Rough figures, taken from calculations and perturbed at random

| formula | symmetry | case | theory | result |
|---|---|---|---|---|
| monoclinic zirconium oxide | - | Ge atom occupying a Zr lattice site complexed with an O vacancy | approximate HSE06 | pair binding energy for Ge_{Zr}²⁻ + V_{O}¹⁺ ⇌ (Ge_{Zr}-V_{O})¹⁻ (> 0 is attractive) 1.85 eV |
| 4H-carborundum | - | Mg atom occupying a Si lattice site complexed with a P atom occupying a Si lattice site | approximate HSE06 | pair binding energy for Mg_{Si}¹⁻ + P_{Si}¹⁺ ⇌ (Mg_{Si}-P_{Si})⁰ (> 0 is attractive) 0.81 eV |
| monoclinic HfO2 | P21/c | Sc on Hf's site next to W on Hf's site | approximate HSE06 | pair binding energy for Sc_{Hf}¹⁻ + W_{Hf}¹⁺ ⇌ (Sc_{Hf}-W_{Hf})⁰ (> 0 is attractive) 0.48 eV |
| bixbyite indium sesquioxide | - | Si atom occupying an In lattice site complexed with a Zn atom occupying an In lattice site | approximate HSE06 | pair binding energy for Si_{In}¹⁺ + Zn_{In}⁰ ⇌ (Si_{In}-Zn_{In})¹⁺ (> 0 is attractive) 0.91 eV |